Crystal  Symmetry  Method  Cohesive energy [eV/atom]
Ca4SbPIBr  R-3m  ML-r2SCAN+rVV10  3.87
hexagonal Ti₄SiC₂As  P6̄m2  ML-r2SCAN meta-GGA  6.14
monoclinic Ir₂PdB₂  Cm  ML-r2SCAN meta-GGA  6.38
hexagonal Pt₈CaLaB₂  P6/mmm  ML-r2SCAN meta-GGA  6.15
monoclinic Au₂AgAlTi₃  C2/m  ML-r2SCAN meta-GGA  4.29
monoclinic CrScPdTe₃  C2  ML-r2SCAN+rVV10  4.08
orthorhombic Rh₄YCaSrSi₄  Cmmm  ML-r2SCAN meta-GGA  5.42
trigonal PdFe₂CuAs₆  P3̄1m  ML-r2SCAN meta-GGA  3.52
orthorhombic Be₄Se₂SCl₂  Cmc2₁  ML-r2SCAN+rVV10  4.14
triclinic Zn₃SiSn₃Ge₂O₁₅  P1̄  ML-r2SCAN meta-GGA  4.78
NbCu12  I4/mmm  ML-r2SCAN meta-GGA  4.05
Ra2In6PPd3  Fd-3m  ML-r2SCAN meta-GGA  3.34